1. ZrHgCsF₆ in R3m: ML-r²SCAN formation energy -3.2 eV per atom
2. RhPtTe₃ in P6₃mc: ML-r²SCAN formation energy -0.4 eV per atom
3. Mg₁₀La₃Ca₂ in P6/mmm: ML-r²SCAN formation energy -0.1 eV per atom
4. ScSnO in P4/nmm: ML-HSE06 formation energy -2.2 eV per atom
5. Nb5W4 in I4/mmm: ML-r²SCAN formation energy 0.0 eV per atom
6. Ag₅Ge₂O₆ in P3̄1m: ML-r²SCAN formation energy -0.9 eV per atom
7. TiAgK₂OF₅ in P2₁/c: ML-r²SCAN formation energy -2.9 eV per atom
8. FrIn3 in I-4m2: ML-r2SCAN+rVV10 formation energy -0.2 eV per atom